Crystal, Space group, Method, S-wave velocity V_S [km s⁻¹]
Au5Pt8CoAl2Mg, #71, ML-r²SCAN, 1.7